# Approximate values from a learned model for possibly hypothetical materials (not first-principles results)

crystal, space group, case, functional, remark, result
amorphous As45Mg41Al14 oxide, -, -, an ML model of a learned potential, -, ρ 3.43 g/cm3
(10-12)-oriented CuPo surface, "P3m1, No. 156", -, ML-RPBE, -, energy of adsorption of CO (GGA-RPBE) -0.36 eV
Ga6Ti8Hf4N3, "Cm, No. 8", -, ML-r2SCAN+rVV10, -, modulus of rigidity 96 GPa
amorphous 56.3SnO2-19.8Ga2O3-24ZnO (mol%), -, -, ML-r2SCAN+rVV10, a learned potential made the glass, formation energy per atom -1.80 eV atom⁻¹
ZrPb2O5, "P2_1/m, No. 11", "zirconium vacancy migration, ion charge: 2, path: the easiest", ML-HSE06 on a learned potential's paths, -, migration barrier 2.53 eV
SnCsF5, "P4/mmm, No. 123", -, ML-r²SCAN, -, electron effective mass 0.70 m0
amorphous Ga20Te53Si27, -, -, ML-r2SCAN+rVV10, a learned potential made the glass, elastic modulus 27.5 GPa
Ga6Sr5O14, "Cmc2_1, No. 36", native oxygen interstitial, ML-r2SCAN with HSE06 band edges, further charges may be stable, (0/1+) CTL above the VBM 1.12 eV
(131)-oriented AlYB surface, "Fmmm, No. 69", -, ML-RPBE, -, N adsorption energy (RPBE) -1.67 eV
crystalline Mo3Cu/a-Al2O3 interface, -, -, ML-r²SCAN, a learned potential made the glass; this method failed a lab check, WF_eff 4.26 eV
Pt(100) on a ScAl3(100) substrate, -, -, ML-r2SCAN+rVV10, this method failed a lab check, ideal work of separation 5.63 J m-2
Pd3GaBe2Gd, "I-43m, No. 217", -, ML-r²SCAN, -, ρ(300 K) 31.6 μΩ cm